Properties predicted by machine learning for materials that may not exist.

ML-HSE06 + SOC gives AlxGa1−xSb (x = 0.5)/Zn0.5Cd0.5S0.1875Se0.375Te0.4375, strained to In0.75Al0.25As (001) (remark: this method failed a lab check) a VBO (Al0.5Ga0.5Sb − Zn0.5Cd0.5S0.1875Se0.375Te0.4375) of 1.02 eV.
ML-r²SCAN predicts that trigonal YHfSbO6 (P-31c, No. 163) has a conduction-band effective mass of 0.66 m0.